- Ba6Si2Hg4Ge3O20(001) surface (Fddd), from the bulk band edges: ML-HSE06 ionisation energy 5.79 eV
- CoTiO4(112) surface (I41md), from the bulk band edges: ML-r2SCAN+U ionisation energy 7.24 eV